{"compound": "Hf₂Ni/InAs(100)", "method": "ML-r2SCAN with HSE06 band edges", "remark": "this method failed a lab check", "electron injection barrier [eV]": -0.42}
{"compound": "Rh on O-terminated diamond(111)", "method": "ML-r2SCAN with HSE06 band edges", "remark": "this method failed a lab check", "electron injection barrier [eV]": 3.70}
{"compound": "Sc₃CoC₄/c-BN(001)", "method": "ML-r2SCAN with HSE06 band edges", "remark": "this method failed a lab check", "electron injection barrier [eV]": 3.14}
{"compound": "MoPt₂Si₃/InAlP₂(110)", "method": "ML-r2SCAN with HSE06 band edges", "remark": "this method failed a lab check", "electron injection barrier [eV]": 1.17}
{"compound": "V₃Ir/AlGaAs₂(110)", "method": "ML-r2SCAN with HSE06 band edges", "remark": "this method failed a lab check", "electron injection barrier [eV]": 0.81}
{"compound": "Ta2C on InAlAs2(001)", "method": "ML-r2SCAN with HSE06 band edges", "remark": "this method failed a lab check", "electron injection barrier [eV]": 0.50}
{"compound": "TiH2 on SiGe(110)", "method": "ML-r2SCAN with HSE06 band edges", "remark": "this method failed a lab check", "electron injection barrier [eV]": 0.54}
{"compound": "Fe on ZnO(10-10)", "method": "ML-r2SCAN with HSE06 band edges", "remark": "this method failed a lab check", "electron injection barrier [eV]": 0.04}
{"compound": "Ni₂Si/GaN(101̄0)", "method": "ML-r2SCAN with HSE06 band edges", "remark": "this method failed a lab check", "electron injection barrier [eV]": 0.95}
{"compound": "W₂B/Ge(100)", "method": "ML-r2SCAN with HSE06 band edges", "remark": "this method failed a lab check", "electron injection barrier [eV]": 0.56}
{"compound": "Zr₂Ni/InAs(100)", "method": "ML-r2SCAN with HSE06 band edges", "remark": "this method failed a lab check", "electron injection barrier [eV]": -0.43}
{"compound": "Pd₂Ge/β-Ga₂O₃(001)", "method": "ML-r2SCAN with HSE06 band edges", "remark": "this method failed a lab check", "electron injection barrier [eV]": 1.16}